Calculated results with some random noise added

β-gallium(III) oxide (No. 12), pair made of substitutional Be on the Ga site and substitutional Be on the Ga site
functional: approximate HSE06
E_bind (Be_Ga⁰ + Be_Ga⁰ -> (Be_Ga-Be_Ga)⁰, energy cost of separating the pair): 0.42 eV

wurtzite GaN (P63mc), Be on Ga's site next to Li on Ga's site
functional: approximate HSE06
(2-/3-) CTL below the CBM: 1.03 eV

rhombohedral yttrium oxyfluoride, Y-vacancy-assisted migration of Y-site Mg, q = -4
functional: approximate HSE06
remark: 1 of the search's elastic bands or relaxations gave no result, which could hide a lower path; The guest and the vacancy have formal charges of one sign, so they may repel, and be kept together only by the definition
migration barrier within the (0 0 1) plane: 2.12 eV

4H-SiC (P63mc), Cl on C's site next to interstitial N
functional: approximate HSE06
remark: Cl_C–N_i(+2) is lower with its parts further apart
(2+/0) CTL above the VBM: 1.51 eV

CoSi2 (Fm-3m), Zr migration by the vacancy mechanism, fluorite-type, on Co's site, paired with a vacancy of Co
functional: approximate r²SCAN
energy barrier for three-dimensional migration: 2.65 eV

diamond-cubic germanium (No. 227), substitutional N impurity
functional: approximate HSE06
acceptor ionization energy (0/1-): 0.49 eV

C (Fd-3m), B on C's site next to Mg on C's site
functional: approximate HSE06
E_bind (p-type limit, EF = Ev, energy cost of separating the pair): 2.86 eV

h-BN (P63/mmc), Be on B's site next to Mg on B's site
functional: approximate HSE06
remark: Be_B–Mg_B(-2) has rearranged away from the named sites
E_bind (n-type limit, EF = Ec, energy cost of separating the pair): 0.08 eV

zinc-blende ZnS (F-43m), vacancy of S next to a vacancy of S
functional: approximate HSE06
(2+/0) CTL above the VBM: 2.06 eV

α-quartz silicon dioxide (No. 154), pair made of a vacant O site and substitutional P on the Si site
functional: approximate HSE06
(1+/0) CTL above the VBM: 5.51 eV

monoclinic zirconium dioxide (No. 14), pair made of a vacant O site and substitutional La on the Zr site
functional: approximate HSE06
E_bind (La_Zr¹⁻ + Va_O¹⁺ -> (La_Zr-Va_O)⁰, energy cost of separating the pair): 0.92 eV

w-aluminum nitride, pair made of substitutional Zn on the Al site and substitutional Ge on the Al site
functional: approximate HSE06
E_bind (Ge_Al¹⁺ + Zn_Al¹⁻ -> (Ge_Al-Zn_Al)⁰, energy cost of separating the pair): 0.46 eV

CuAu-type InGaAs2, pair made of a vacant As site and substitutional Zn on the Ga site, ordered alloy structure
functional: approximate HSE06
E_bind (Zn_Ga¹⁻ + Va_As¹⁺ -> (Zn_Ga-Va_As)⁰, energy cost of separating the pair): 0.83 eV

m-hafnia, pair made of substitutional W on the Hf site and substitutional C on the O site
functional: approximate HSE06
remark: C_O–W_Hf can rearrange into a lower defect
(1-/2-) CTL above the VBM: 5.35 eV

hafnon (hafnium orthosilicate), pair made of a H interstitial defect and substitutional F on the O site
functional: approximate HSE06
E_bind (neutral defects, energy cost of separating the pair): 4.42 eV

cubic calcium fluoride, substitutional La on the Ca site
functional: approximate HSE06
(1+/0) CTL above the VBM: 8.52 eV

silicon-I, pair made of a substitutional Sb impurity and a substitutional P impurity
functional: approximate HSE06
E_bind (neutral defects, energy cost of separating the pair): -0.18 eV

zinc-blende gallium(III) arsenide, pair made of substitutional S on the As site and substitutional Cu on the Ga site
functional: approximate HSE06
acceptor ionization energy (0/1-): 0.22 eV

θ-aluminum oxide, Al-vacancy-assisted migration of Al-site Be, q = -4
functional: approximate r²SCAN
remark: The guest and the vacancy have formal charges of one sign, so they may repel, and be kept together only by the definition
[0 1 0] migration barrier: 1.95 eV

cubic yttria, pair made of a vacant Y site and substitutional Ge on the Y site
functional: approximate HSE06
remark: the host may rearrange around Ge_Y–v_Y(0)
E_bind (neutral defects, energy cost of separating the pair): 3.68 eV

zinc-blende gallium(III) phosphide, Ag interstitial migration, q = +1
functional: approximate r²SCAN
energy barrier for three-dimensional migration: 0.05 eV

cubic magnesia (No. 225), pair made of substitutional B on the Mg site and substitutional Al on the Mg site
functional: approximate HSE06
remark: Al_Mg–B_Mg can rearrange into a lower defect
E_bind (Al_Mg¹⁺ + B_Mg⁰ -> (Al_Mg-B_Mg)¹⁺, energy cost of separating the pair): -0.23 eV

monoclinic HZO (No. 7), pair made of substitutional Ta on the Hf site and substitutional Sr on the Hf site, ordered alloy structure
functional: approximate HSE06
E_bind (Sr_Hf²⁻ + Ta_Hf⁰ -> (Sr_Hf-Ta_Hf)²⁻, energy cost of separating the pair): 0.56 eV

zinc-blende ZnTe, B interstitial migration, q = -1
functional: approximate HSE06
energy barrier for three-dimensional migration: 0.32 eV

wurtzite zinc(II) oxide (No. 186), pair made of a vacant O site and substitutional N on the O site
functional: approximate HSE06
E_bind (N_O⁰ + Va_O²⁺ -> (N_O-Va_O)²⁺, energy cost of separating the pair): 0.1 eV

wurtzite beryllia, Cu interstitial migration, q = +1
functional: approximate r²SCAN
migration barrier within the (0 0 1) plane: 0.8 eV

InP (F-43m), S migration by the vacancy mechanism, zinc-blende, on P's site, paired with a vacancy of P, charge +2
functional: approximate HSE06
remark: The guest and the vacancy have formal charges of one sign, so they may repel, and be kept together only by the definition
energy barrier for three-dimensional migration: 2.05 eV

A-lanthana, pair made of a vacant O site and substitutional Ge on the La site
functional: approximate HSE06
E_bind (Ge_La¹⁺ + Va_O²⁺ -> (Ge_La-Va_O)³⁺, energy cost of separating the pair): 0.12 eV

zinc-blende SiGe, H interstitial defect, ordered alloy structure
functional: approximate HSE06
(1+/1-) CTL above the VBM: 0.66 eV

zinc-blende gallium antimonide, pair made of a vacant Sb site and substitutional Be on the Ga site
functional: approximate HSE06
remark: the host may rearrange around Be_Ga–v_Sb(-2); v_Sb(-1) can rearrange into a lower defect; v_Sb can rearrange into a lower defect
E_bind (Be_Ga¹⁻ + Va_Sb¹⁻ -> (Be_Ga-Va_Sb)²⁻, energy cost of separating the pair): -0.42 eV

2H-molybdenum disulphide (No. 194), pair made of substitutional Re on the Mo site and substitutional Cl on the S site
functional: approximate HSE06
remark: the donor level of Re_Mo is probably too deep
E_bind (Cl_S⁰ + Re_Mo¹⁺ -> (Cl_S-Re_Mo)¹⁺, energy cost of separating the pair): -0.02 eV

rock-salt titanium monocarbide, Ti-vacancy-assisted migration of Ti-site Ga
functional: approximate r²SCAN
remark: The search reached its limit of time before it had tried every likely hop, so a lower path is likelier than usual; In r2SCAN the search met a form with two or more host atoms on other elements' sites, 3.9 eV under the path's top; The C atoms round a vacancy of Ti can bond to each other in many ways, of which a search meets only some
energy barrier for three-dimensional migration: 7.44 eV